Machine-learning estimates, not calculations

compound  theory  remark  work of separation [J/m²]
C2/m Hf2Te(001) on R-3m RbSmO2(10-14)  ML-estimated r2SCAN+rVV10  this method failed a lab check: work of separation  1.13
Ag(110)/AlF3(10-14) stack  ML-estimated r2SCAN+rVV10  this method failed a lab check: work of separation  0.38
ThGe(100)/K2PtCl4(001) stack  ML-estimated r2SCAN+rVV10  this method failed a lab check: work of separation  0.81
Cu2HgGeS4(110)/CuGaS2(110) stack  ML-estimated r2SCAN+rVV10  -  0.98
R-3m Bi(0001) on R-3m NaTmS2(10-14)  ML-estimated r2SCAN+rVV10  this method failed a lab check: work of separation  0.36
interface between Sc(0001) and spinel-structured ZnGa2O4(001)  ML-estimated r2SCAN+rVV10  this method failed a lab check: a work of adhesion's change between two substrates  3.22
LiGa(111)/NiSb2(010) stack  ML-estimated r2SCAN+rVV10  -  1.42
Pbcn W2C(010) on Pnma Sn2S3(001)  ML-estimated r2SCAN+rVV10  this method failed a lab check: work of separation  2.48
NbP(103)/Ho(10-10) stack  ML-estimated r2SCAN+rVV10  -  3.34
LaCu2(0001)/ScAlN2(100) [wurtzite (11-20)] stack  ML-estimated r2SCAN+rVV10  this method failed a lab check: work of separation  1.85
TmAu(111)/YSi(010) stack  ML-estimated r2SCAN+rVV10  -  2.15
Ti2N(111)/Ni3C(10-14) stack  ML-estimated r2SCAN+rVV10  -  4.47
cubic CdS(110)/ZnAl2S4(110) stack  ML-estimated r2SCAN+rVV10  -  0.54
ZrTe2(0001)/NiSi2(110) stack  ML-estimated r2SCAN+rVV10  -  0.39
Pm-3n Cr3Si(100) on P-3m1 PtS2(0001)  ML-estimated r2SCAN+rVV10  this method failed a lab check: work of separation  2.37
Im-3m W(110) on Fddd Sc2S3(001)  ML-estimated r2SCAN+rVV10  this method failed a lab check: work of separation  1.87
Cmce CoGe2(111) on Im-3m Na(100)  ML-estimated r2SCAN+rVV10  -  1.33
Fm-3m Cu(111) on P63/mmc Na3As(0001)  ML-estimated r2SCAN+rVV10  this method failed a lab check: work of separation  0.88
P-6m2 TaN(11-20) on Pm-3n V3Sb(100)  ML-estimated r2SCAN+rVV10  -  4.6
R3m NiS(11-20) on R-3m PtCoO2(0001)  ML-estimated r2SCAN+rVV10  -  3.76
Ta(110)/TaSe3(001) stack  ML-estimated r2SCAN+rVV10  -  2.73
HoN(100)/GeAsSe(001) stack  ML-estimated r2SCAN+rVV10  -  0.45
CoAl2O4(100)/SiO2(001) (I-42d) stack  ML-estimated r2SCAN+rVV10  -  2.75
AlInN2(110) [wurtzite (10-10)]/BaPdS2(010) stack  ML-estimated r2SCAN+rVV10  -  1.64